Crystal	Space group	Theory	Estimated band gap [eV]
KSr₄Ge₃AsS₇	Cm	ML-HSE06	1.95